Calculated results with some random noise added

approximate HSE06 predicts that the Ba_Hf-Zr_Hf pair in baddeleyite-type HfO2 (remark: the host may rearrange around Ba_Hf–Zr_Hf(0); the host may rearrange around Ba_Hf(0)) has an association energy for Ba_Hf(0) + Zr_Hf(0) → Ba_Hf–Zr_Hf(0) of -0.38 eV.